Rough figures, taken from calculations and perturbed at random

{"formula": "diamond cubic silicon", "case": "defect pair of a substitutional As impurity and a monovacancy (As(Si)–V(Si))", "xc": "approximate HSE06", "transition level below conduction band (+1/0) [eV]": 1.49}
{"formula": "monoclinic hafnia", "sg": "P2_1/c, No. 14", "case": "defect pair of Sc replacing Hf and Sc replacing Hf (Sc(Hf)–Sc(Hf))", "xc": "approximate HSE06", "remark": "the host may rearrange around Sc_Hf–Sc_Hf(+2); the host may rearrange around Sc_Hf(+1)", "binding energy (positive if they attract) (Sc_Hf(+1) + Sc_Hf(+1) → Sc_Hf–Sc_Hf(+2)) [eV]": 1.12}
{"formula": "wurtzite gallium(III) nitride", "sg": "P6_3mc, No. 186", "case": "defect pair of As replacing N and C replacing N (As(N)–C(N))", "xc": "approximate HSE06", "transition level above valence band (+2/+1) [eV]": -0.31}
{"formula": "bulk 2H-molybdenum disulphide", "case": "migration of the Cl interstitial, q = +1", "xc": "approximate r2SCAN", "migration barrier (within the (0 0 1) plane) [eV]": 0.83}